| compound | symmetry | system | theory | result |
|---|---|---|---|---|
| Fm$\bar{3}$m sodium selenide (111)/Fm$\bar{3}$m barium sulfide (100) heterojunction | - | - | ML-r²SCAN+rVV10 with HSE06 band edges | conduction offset (film less substrate) 0.10 eV |
| Ni3Si2O7 | Cmc21 | - | ML-r2SCAN meta-GGA | largest shear d 3.9 pC/N |
| Cu$_{9}$Ga$_{7}$Sc$_{8}$La | Pban | - | ML-r2SCAN meta-GGA | mean sound speed 3.33 km/s |
| SrRaPo$_{2}$ | R$\bar{3}$m | - | ML-r²SCAN+rVV10 | electron density of states mass 0.78 m_e |
| Mg6P3N | R-3 | - | ML-r2SCAN meta-GGA | r2SCAN gap without the coupling 1.88 eV |
| BeCa$_{2}$O$_{3}$ | Immm | - | ML-r2SCAN meta-GGA | distance to the next valence band 0.253 eV |
| Pt$_{2}$Bi$_{2}$O$_{5}$ | P4$_{2}$/m | substitutional phosphorus on the oxygen site (PO) | ML-r²SCAN, against HSE06's band edges | defect's deepest level, from the nearer band edge 0.70 eV |
| IO2Cl | P212121 | - | ML-r²SCAN+rVV10 and r²SCAN | largest shear thickness coupling k2 11.2 % |
| Sc$_{5}$Zr$_{15}$Hf$_{4}$ | P$\bar{6}$2m | - | ML-r2SCAN meta-GGA | unscreened plasma energy of free electrons 2.49 eV |
| Sr3Ca6Pd2Pt | Pmm2 | - | ML-r2SCAN meta-GGA | Young's modulus 32.5 GPa |
| Ca$_{4}$Cd$_{2}$GePdO$_{10}$ | F$\bar{4}$3m | - | ML-r2SCAN meta-GGA | hydrostatic bulk modulus 125 GPa |
| ZrNa$_{2}$Se$_{3}$O$_{12}$ | R$\bar{3}$m | - | ML-r²SCAN shifted to the HSE06 gap | estimated onset above band gap 0.715 eV |
| AlPtNiMn | I$\bar{4}$m2 | - | ML-r2SCAN meta-GGA | reflectance (dip in reflectance) 42.5 % |
| Te$_{4}$O$_{3}$F$_{9}$ | C2 | - | ML-HSE06 hybrid DFT | reflectance below the gap 0.071 |
| Bi$_{6}$In$_{2}$CO$_{10}$ | R$\bar{3}$m | - | ML-r2SCAN meta-GGA | distance to the next valence band 0.005 eV |
| Zr4Ta2In3GaAu2 | Fm-3m | - | ML-r2SCAN meta-GGA | volume 20.4 Å³/atom |
| Hf$_{3}$Sn$_{2}$S$_{8}$ | C2/m | calculated at 300 K | ML-r²SCAN+rVV10 | frequency below which heat is carried (90%) 120 cm-1 |
| Sn$_{6}$InTiLa$_{5}$Ge$_{5}$ | R$\bar{3}$m | - | ML-r2SCAN meta-GGA | elastic constant (C33) 96 GPa |
| Pu$_{2}$Ag$_{2}$O$_{7}$ | C2/m | - | ML-HSE06 hybrid DFT | reflectance below the gap 0.175 |
| La2Pt3MnPd4 | P-4m2 | - | ML-r2SCAN meta-GGA | states at Fermi level 0.449 per eV per atom |
| In$_{2}$NbMg | Pmc2$_{1}$ | - | ML-r2SCAN meta-GGA | mean interband ε2 from 800 to 2500 nm 31.1 |
| Hf$_{2}$NSb | R$\bar{3}$m | - | ML-r2SCAN meta-GGA | interband ε2 (2 eV) 20.1 |
| Sr2P7Br | P213 | - | ML-DD-r²SCANH with spin-orbit coupling | excess of the least direct gap over the band gap by DD-r2SCANH 0.033 eV |
| C$_{15}$H$_{10}$Cr$_{4}$ | P$\bar{1}$ | - | ML-r²SCAN + spin-orbit coupling | conduction spin splitting coefficient α 0.0000 eV Å |
| Sn$_{3}$Zr$_{3}$AcSbSe$_{12}$ | P2 | - | ML-r2SCAN meta-GGA | largest shear d 35 pC/N |
| BeAgCsS$_{2}$ | Cmme | - | ML-HSE06 hybrid DFT | estimated least direct gap 3.23 eV |
| GaMnLa$_{3}$S$_{7}$ | P6$_{3}$ | - | ML-r2SCAN meta-GGA | magnon bandwidth 39 meV |
| Na$_{3}$Zr$_{5}$Ge | P6$_{3}$/mcm | - | ML-r2SCAN meta-GGA | Debye temperature 285 K |
| Sr$_{2}$AsF | R$\bar{3}$m | - | ML-r2SCAN meta-GGA | cohesive energy 4.13 eV/atom |
| BiCa$_{2}$LiCl$_{8}$ | P2/m | - | ML-r²SCAN+rVV10 | formation energy with spin-orbit coupling -2.10 eV/atom |
| ZnSc6S8 | Fm-3m | - | ML-r2SCAN meta-GGA | interband ε2 (1.5 eV) 2.17 |
| La2W | Pnma | - | ML-revTPSS | density 9.1 g/cm³ |